Estimates for ideal, clean interfaces

When I4/mmm Ca4P2O(101) on top of Fm-3m BaF2(111) is calculated with ML-r2SCAN+rVV10, the ideal work of separation is 0.85 J m⁻².
We ran ML-r2SCAN+rVV10 on Pnma LaLuO3(111) on top of F-43m InAs(110) and found that its ideal work of separation is 0.59 J m⁻².
We ran ML-r2SCAN+rVV10 on P-421c Pd4S(100) on top of I41/amd Sn(100) and found that its ideal work of separation is 2.76 J m⁻².
When P63/mmc Mo2GaC(10-10) on top of Fd-3m ZrW2(110) is calculated with ML-r2SCAN+rVV10, the ideal work of separation is 3.93 J m⁻².